Rough figures, taken from calculations and perturbed at random

formula, space group, system, theory, remark, result
monoclinic HZO, "Pc, monoclinic", "defect pair of a Zr vacancy defect and a H interstitial, ordered mixed crystal", approximate DFT-HSE06, v_Zr can rearrange into a lower defect, binding energy (positive if they attract) (Fermi level at mid-gap) 1.82 eV
baddeleyite-type hafnium oxide, -, defect pair of substitutional Lu on the Hf site and a Cu interstitial, approximate DFT-HSE06, -, binding energy (positive if they attract) (between neutral defects) 4.59 eV